Estimated by a model fitted to DFT

formula  space group  system  functional  result
wurtzite GaN  -  Lu on Ga's site next to Sr on Ga's site  ML-HSE06  binding energy for E_F pinned at the conduction band's bottom -0.04 eV
monoclinic ZrO2  P21/c  complex of Li in place of one Zr atom and a P atom occupying an O site  ML-predicted HSE06  energy gain upon Li_Zr(-3) + P_O(+1) → Li_Zr–P_O(-2) 1.75 eV
θ-Al2O3  -  complex of Si replacing an Al atom and interstitial Ni  ML-predicted HSE06  neutral complex dissociation energy 0.69 eV
diamond cubic Si  Fd-3m  nearest-neighbor pair of tin at a silicon site and an Ag_Si substitution  ML-HSE06  binding energy (positive if they attract) (Ag_Si(-1) + Sn_Si(0) → Ag_Si–Sn_Si(-1)) 0.31 eV